# Estimates from a network trained on simulations for real and hypothetical materials

IrGe on CdZnTe2(001) by ML-r2SCAN => γ_int 1.04 J/m2
HfN on Si(001), with segregated As by ML-r2SCAN => γ_int 1.18 J/m2
InAs (001)/LaSi interface by ML-r2SCAN => γ_int -0.82 J/m2
6H-SiC (0001)/LaZn interface by ML-r2SCAN => γ_int 1.37 J/m2
ErGa3 on CdZnTe2(001) by ML-r2SCAN => γ_int -0.05 J/m2
BAs (001)/Sc₃Si₅ interface by ML-r2SCAN => γ_int 0.41 J/m2
BP (001)/ZrGa interface by ML-r2SCAN => γ_int 0.76 J/m2
WGe2 on AlSb(001) by ML-r2SCAN => γ_int 1.27 J/m2
Ga₂AsSb (001)/V₂B₃ interface by ML-r2SCAN => γ_int 1.86 J/m2
Ti3SiC2 on GaP(001) by ML-r2SCAN => γ_int -0.90 J/m2
In₂AsP (001)/IrSn₂ interface by ML-r2SCAN => γ_int 0.88 J/m2
Ga₂AsP (110)/Cr₃Si interface by ML-r2SCAN => γ_int 2.00 J/m2